- amorphous SiO2/HfO2 with an oxide layer of 50% Cr and 50% Sr: ML-r²SCAN (remark: a learned potential made the glass; this method failed a lab check; the HfO2 is largely crystalline) ΔVt -0.715 V
- double-layer PbBr4O12: ML-r2SCAN+rVV10 (remark: this method failed a lab check) work of adhesion 0.417 J/m^2
- amorphous Si93La7 oxynitride with 21% N: ML-HSE (remark: a learned potential made the glass) predicted electronic gap counting tail states 4.68 eV
- Zn4SiS6 (No. 9): ML-r²SCAN compression modulus 58 GPa
- Cu2MoS4 (P-42m), V on Mo's site, in the growth that favours it most: ML-r2SCAN+rVV10 with HSE06 band edges (remark: further charges may be stable) formation energy for E_F in the middle of the band gap 0.17 eV
- amorphous La0.1Ge0.12As0.13Te0.65: ML-r2SCAN+D3 (remark: a learned potential made the glass) formation energy per atom -0.12 eV atom⁻¹
- Sr-terminated strontium zirconate (010) covered by aluminum(001): ML-r2SCAN+rVV10 (remark: this method failed a lab check) interfacial work of separation 1.08 J/m^2
- NiPd3P4 (No. 6), (011) slab: ML-RPBE DFT-RPBE HCOO adsorption energy -0.78 eV
- Zn8TePbSe2S8 (No. 111): ML-r²SCAN high-frequency dielectric constant ε_∞ (r2SCAN) 7.19
- NaLuGeO4 (No. 62): ML-r²SCAN CBM effective mass 0.43 m0
- BaCa7La8Ga8 (No. 189): ML-GGA-PBEsol shear modulus 18.7 GPa
- scandium trialuminide on a c-BN(110) substrate: ML-r²SCAN interfacial energy γ 2.97 J/m^2
- yttrium orthosilicate (−111) covered by platinum(111): ML-r2SCAN+rVV10 with HSE06 band edges Schottky barrier to the conduction band 3.90 eV
- Co(AtO3)2·4H2O (No. 14): ML-r2SCAN+rVV10 effective mass of holes 18.6 m0
- Sc3RhAu2 (No. 123): ML-r²SCAN plasma frequency 5.50 eV
- Fm-3m NdTe(100) on F-43m AlSb(100), fit 2: ML-r2SCAN+rVV10 with HSE06 band edges (remark: this method failed a lab check; 4f levels left out) Schottky barrier to the conduction band 0.82 eV